Surrogate-model predictions

At the surrogate r2SCAN+rVV10 level, P63/mmc Co(10-10) on R-3m AgScO2(01-12) (remark: this method failed a lab check: work of separation) shows a work of separation of 1.52 J/m². According to surrogate r2SCAN+rVV10, Hf (10-11)/Bi2GeTe4 (0001) (remark: this method failed a lab check: work of separation) has a work of separation of 2.08 J/m². According to surrogate r2SCAN+rVV10, Ni (001) in contact with ZrSiO4 (101) (remark: this method failed a lab check: a work of adhesion's change between two substrates) has a work of separation of 1.53 J/m². At the surrogate r2SCAN+rVV10 level, hexagonal MoS2 (0001)/ε-GaSe (0001) shows a work of separation of 0.27 J/m². At the surrogate r2SCAN+rVV10 level, P63/m Ti3Se4(10-10) on Pm-3m ZrRh3(111) shows a work of separation of 2.41 J/m². At the surrogate r2SCAN+rVV10 level, NbAs (001)/ZnP2 (001) (remark: this method failed a lab check: work of separation) shows a work of separation of 2.15 J/m². According to surrogate r2SCAN+rVV10, MnPt (001)/BeO (10-10) (remark: this method failed a lab check: work of separation) has a work of separation of 1.36 J/m². At the surrogate r2SCAN+rVV10 level, HfH2 (101)/ThSe2 (101) (remark: this method failed a lab check: work of separation) shows a work of separation of 0.88 J/m². According to surrogate r2SCAN+rVV10, Pm-3m YB6(110) on P63/mmc LaSeF(10-10) (remark: this method failed a lab check: work of separation) has a work of separation of 0.74 J/m². According to surrogate r2SCAN+rVV10, V3Si (111)/InVO4 (010) (remark: this method failed a lab check: work of separation) has a work of separation of 2.68 J/m². At the surrogate r2SCAN+rVV10 level, TaO2 (100)/hexagonal Si3N4 (10-10) (remark: this method failed a lab check: work of separation) shows a work of separation of 1.69 J/m². According to surrogate r2SCAN+rVV10, NbIr3 (100)/CaZrO3 (010) (remark: this method failed a lab check: work of separation) has a work of separation of 2.87 J/m².